These calculated values have been blurred a little, so none is exact

polar orthorhombic hafnium oxide (space group Pca21), N_O-Ta_Hf associate by approximate HSE06 → pair binding energy (isolated defects minus complex) for N_O^{1+} + Ta_Hf^{1+} → (N_O–Ta_Hf)^{2+} 0.17 eV
4H-silicon carbide (space group P63mc), Al_Si-V_C associate by approximate HSE06 → pair binding energy (isolated defects minus complex) for EF at midgap 1.82 eV